Estimates, from a fitted model

For each compound: ML-estimated high-frequency permittivity; ML-estimated point of fusion [K]; ML-estimated total thermal conductivity [W/(m K)]; ML-estimated volume modulus [GPa]; ML-estimated formation enthalpy [eV/atom]
Ho2MnS4 5.8 1800 2.74 74 -2.0
Ca2CePdO6 5.6 1900 3.15 138 -2.7
Be3GaSb3 13.7 1100 11.4 62 -0.05
magnesium chloride diammoniate 2.56 600 2.49 23.1 -0.9
ZrNa2SnO4 4.23 1400 2.32 68 -2.5
Ag2ZnSnO0.88Se3.12 7.4 1100 0.496 45.1 -0.55
AgVO2(TeO3) 5.01 940 0.92 51 -1.5
Ca3As14 11.3 920 1.72 36.1 -0.45
Cd0.79Zn0.21As2 11.0 910 1.62 47.9 -0.11
Pb3MgTa2O9 5.6 1600 1.46 111 -2.4
praseodymium orthotantalate 4.56 2100 2.54 156 -3.5
Tl0.9La0.1Br 5.5 720 0.287 20.9 -1.1
selenium diiodide 8.6 410 0.84 10.3 0.04
Zn2Ga12Cu2O22 3.70 1800 5.8 188 -2.1
Tm2CuO4 5.6 2000 5.8 147 -3.1
Zn0.15Ca0.85Te 6.4 1600 1.40 40.7 -1.6